{"formula": "RbErS2", "sg": "P63/mmc, #194", "case": "Rb hopping between interstitial positions, ion charge: 1, path: the easiest", "xc": "ML-HSE06 on a learned potential's paths", "diffusion barrier [eV]": 0.3}
{"formula": "Sr3(BH4)3(BO3)", "sg": "Cmc21, #36", "case": "Sr hopping between interstitial positions, ion charge: 2, path: the easiest", "xc": "ML-r²SCAN on a learned potential's paths", "diffusion barrier [eV]": 2.0}
{"formula": "CaMg3Fe8O16", "sg": "Pna21, #33", "case": "V_{O} migration, ion charge: -2, path: the easiest", "xc": "ML-HSE06 on a learned potential's paths", "diffusion barrier [eV]": 0.9}
{"formula": "Cr2Ir3", "sg": "Cmcm, #63", "case": "V_{Ir} migration, path: the easiest", "xc": "ML-r²SCAN on a learned potential's paths", "diffusion barrier [eV]": 2.1}
{"formula": "CdMg4Se5", "sg": "R3m", "case": "Mg migration by the interstitial mechanism, charge: 2, path: the easiest", "xc": "ML-r²SCAN on a learned potential's paths", "diffusion barrier [eV]": 0.8}
{"formula": "Mo36N19", "sg": "Cm, #8", "case": "N hopping between interstitial positions, path: the easiest", "xc": "ML-r²SCAN on a learned potential's paths", "diffusion barrier [eV]": 2.3}
{"formula": "Ba4ZrSi3O12", "sg": "I4mm, #107", "case": "V_{O} migration, ion charge: -2, path: the easiest", "xc": "ML-r²SCAN on a learned potential's paths", "diffusion barrier [eV]": 0.6}
{"formula": "CaFe3Si4O12", "sg": "C2", "case": "Fe migration by the vacancy mechanism, charge: 3, path: the easiest", "xc": "ML-r²SCAN on a learned potential's paths", "diffusion barrier [eV]": 1.2}
{"formula": "NdNbO4", "sg": "P2/c", "case": "O migration by the vacancy mechanism, charge: -2, path: the easiest", "xc": "ML-r²SCAN on a learned potential's paths", "diffusion barrier [eV]": 0.8}
{"formula": "C18H15NO4", "sg": "P-1, #2", "case": "V_{H} migration, ion charge: 2, path: the easiest", "xc": "ML-HSE06 on a learned potential's paths", "diffusion barrier [eV]": 0.7}
{"formula": "LaY3Se6", "sg": "P21/m, #11", "case": "V_{La} migration, ion charge: 3, path: the easiest", "xc": "ML-r²SCAN+rVV10 on a learned potential's paths", "diffusion barrier [eV]": 1.5}
{"formula": "ZnAl6SiP8", "sg": "P3m1, #156", "case": "P hopping between interstitial positions, path: the easiest", "xc": "ML-HSE06 on a learned potential's paths", "diffusion barrier [eV]": 1.1}